Machine-learning estimates, not calculations

Calculations on a nearest-neighbor N_{O}–Y_{In} pair in bixbyite In₂O₃ with ML-predicted HSE06 (remark: shallow levels aren't counted) yield a transition level above valence band (+2/+1) of 1.59 eV. Calculations on Cd on Ga's site next to Y on Ga's site in zinc-blende GaP (F-43m) with surrogate HSE06 yield a binding energy (positive if they attract) (Fermi level at the conduction band's bottom) of 0 eV.